Source of all values: a machine-learned model estimating the named method's output, not calculations or measurements. Some random noise has been added.

The value we adopt for the ML-predicted r²SCAN relaxed work of separation (cost per unit area of detaching the film, with the impurity on the more favourable face) of Mo(110) on Mo-terminated CuAl2-type Mo2B(001) with boron at a dose of 8.2e14 cm^-2 where the two meet (remark: not checked against measurements) is 4.89 J/m².
The relaxed adhesion energy (work per area to split the interface, minimized over which surface keeps the impurity) obtained with ML-predicted r2SCAN+rVV10 for CuAu(101) on SiC(11-20) (4H type) with an amount of chlorine equivalent to 3/4 ML trapped beneath the film (remark: this method failed its lab check) is 1.46 J/m².
The work of separation (relaxed separated slabs minus the joined interface, per unit area, with the impurity on its preferred side) for an interface holding boron at a coverage of 0.89 ML between Ru(0001) and B-terminated aluminium diboride-type HfB2(0001) (remark: this method has passed no lab check, and failed one on pairs that react), according to ML-predicted r2SCAN+rVV10, is 4.41 J/m².
For Cu(111)/MnP-type NiGe(210) with chlorine at 12.0 atoms per nm² between film and substrate (remark: this method has passed no lab check, and failed one on pairs that react), the relaxed work of separation at the ML-predicted r2SCAN+rVV10 level of theory is 1.05 J/m².
As for the TiN(001)-on-rutile-type OsO2(110) interface carrying a sheet density of 5.0e14 chromium atoms per cm² (remark: this method has passed no lab check, and failed one on pairs that react), the relaxed interfacial work of separation with ML-predicted r2SCAN+rVV10 comes out at about 2.42 J/m².
Based on ML-predicted r²SCAN, the interfacial work of separation (both surfaces relaxed, impurity retained by the one that binds it more strongly) for the Cu(001)/TiSi-terminated Mn5Si3-type Ti5Si3(10-11) junction incorporating 13.1 atoms/nm² of hydrogen (remark: not checked against measurements) is estimated at 1.68 J/m².
ML-predicted r2SCAN+rVV10 | the Tl(0001)/rutile-type MgF2(101) stack with sulfur at a dose of 2.0e14 cm^-2 between the layers (remark: this method failed a lab check: a work of adhesion's change between two substrates) | relaxed work of separation (cost per unit area of detaching the film, with the impurity on the more favourable face) | 0.4 J/m²
Applied to the CuZn(110)-on-Zr-terminated 211 MAX-type Zr2SnC(0001) interface carrying 0.81 ML of fluorine (remark: this method has passed no lab check, and failed one on pairs that react), ML-predicted r2SCAN+rVV10 gives the relaxed film-substrate work of separation as 0.5 J/m².
According to ML-predicted r²SCAN, the relaxed work of separation (cost per unit area of detaching the film, with the impurity on the more favourable face) for a film of Bi(0001) on fluorite-type NiSi2(110) with hydrogen at 7.3 atoms per nm² at the interface (remark: not checked against measurements) equals 0.1 J/m².
